Properties predicted by machine learning for possibly hypothetical materials.

We ran ML-r²SCAN on amorphous SiO2/HfO2 with a mixed-oxide dipole layer (50% Be, 50% Te) (remark: a learned potential made the glass; this method failed a lab check; the HfO2 is largely crystalline) and found that its change in threshold voltage is -0.420 V.